Formula & Method & Remark & n-type Schottky barrier height [eV] \\
\hline
β-Ga$_{2}$O$_{3}$(010) with a TaC overlayer & ML-r2SCAN with HSE06 band edges & this method failed a lab check & 0.10 \\
Si(001) with a LaRh$_{2}$ overlayer, with Te segregation & ML-r2SCAN with HSE06 band edges & this method failed a lab check & 0.43 \\
c-BN(110) with a GdSi overlayer & ML-r2SCAN with HSE06 band edges & this method failed a lab check; 4f levels left out & 2.51 \\
Si(001) with a Pd$_{2}$B overlayer, with Sb segregation & ML-r2SCAN with HSE06 band edges & this method failed a lab check & 0.43 \\